Machine-learning estimates, not calculations

We ran estimated r2SCAN+rVV10 on Fm-3m VH2(111) on C2/c BiVO4(010) (remark: this method failed a lab check: work of separation) and found that its work of separation is 1.4 J/m². We ran estimated r2SCAN+rVV10 on Fm-3m HfC(100)/Fm-3m Ca(110) and found that its work of separation is 1.34 J/m². When Li(110) on CaTiO3(001) (orthorhombic perovskite structure) is calculated with estimated r2SCAN+rVV10 (remark: this method failed a lab check: a work of adhesion's change between two substrates), the work of separation is 1.28 J/m². We ran estimated r2SCAN+rVV10 on Aem2 Ta<sub>3</sub>S<sub>2</sub>(010)/Cmcm HfGe<sub>2</sub>(001) and found that its work of separation is 0.75 J/m². We ran estimated r2SCAN+rVV10 on P6<sub>3</sub>/mmc Re(0001)/I4/mcm Cr<sub>5</sub>B<sub>3</sub>(112) and found that its work of separation is 5.61 J/m². When P4<sub>2</sub>/nmc HfO<sub>2</sub>(101)/Fm-3m Li<sub>2</sub>Se(111) is calculated with estimated r2SCAN+rVV10, the work of separation is 0.73 J/m². We ran estimated r2SCAN+rVV10 on Cmcm YSi(010)/F-43m LiAlGe(110) (remark: this method failed a lab check: work of separation) and found that its work of separation is 1.63 J/m². We ran estimated r2SCAN+rVV10 on P-3m1 SiTe2(0001) on C2/m TiO(20-1) and found that its work of separation is 1.87 J/m². We ran estimated r2SCAN+rVV10 on I4/mcm Ta<sub>5</sub>Ge<sub>3</sub>(110)/Fm-3m Pt(111) and found that its work of separation is 5.22 J/m². We ran estimated r2SCAN+rVV10 on P-6m2 TaN(10-11)/P-3m1 MgBe<sub>2</sub>N<sub>2</sub>(0001) (remark: this method failed a lab check: work of separation) and found that its work of separation is 1.93 J/m². We ran estimated r2SCAN+rVV10 on Pnma NiGe(101)/R-3m CdCl<sub>2</sub>(0001) (remark: this method failed a lab check: work of separation) and found that its work of separation is 0.24 J/m². We ran estimated r2SCAN+rVV10 on Pm-3m ScPd3(110) on R-3c AlF3(10-14) (remark: this method failed a lab check: work of separation) and found that its work of separation is 1.02 J/m². We ran estimated r2SCAN+rVV10 on Pm-3m TiIr3(110) on P63/mmc Re(0001) and found that its work of separation is 5.24 J/m². When Pm-3m CoAl(110)/Pm-3m YPd<sub>3</sub>(100) is calculated with estimated r2SCAN+rVV10, the work of separation is 3.64 J/m². We ran estimated r2SCAN+rVV10 on Fd-3m CoCr<sub>2</sub>O<sub>4</sub>(110)/Pnma CaZrO<sub>3</sub>(001) and found that its work of separation is 2.71 J/m². We ran estimated r2SCAN+rVV10 on P63/mmc Mg(0001) on R-3m RbSmS2(0001) (remark: this method failed a lab check: work of separation) and found that its work of separation is 0.19 J/m². When R3m GeTe(11-20) on Pnma GdGaO3(001) is calculated with estimated r2SCAN+rVV10, the work of separation is 0.62 J/m². When Pm-3m MgPd(110)/F-43m TiPtSn(100) is calculated with estimated r2SCAN+rVV10 (remark: this method failed a lab check: work of separation), the work of separation is 2.25 J/m². We ran estimated r2SCAN+rVV10 on Cmcm ZrGe<sub>2</sub>(021)/Im-3m Ir<sub>3</sub>Ge<sub>7</sub>(110) and found that its work of separation is 2.1 J/m². We ran estimated r2SCAN+rVV10 on C2/c Li<sub>3</sub>TaO<sub>4</sub>(001)/I4/mcm KN<sub>3</sub>(001) and found that its work of separation is 0.54 J/m². We ran estimated r2SCAN+rVV10 on TiAl(101) on a rutile-structured GeO<sub>2</sub>(110) substrate (remark: this method failed a lab check: a work of adhesion's change between two substrates) and found that its work of separation is 2.21 J/m². When Fd-3m Lu<sub>2</sub>Ti<sub>2</sub>O<sub>7</sub>(100)/Fm-3m SrSe(100) is calculated with estimated r2SCAN+rVV10, the work of separation is 0.5 J/m². We ran estimated r2SCAN+rVV10 on Cmcm HfGe<sub>2</sub>(001)/Pm-3m Ba<sub>3</sub>SnO(110) and found that its work of separation is 1.09 J/m². We ran estimated r2SCAN+rVV10 on Fd-3m LiGa(100)/Pm-3m LaPd<sub>3</sub>(111) and found that its work of separation is 2.02 J/m².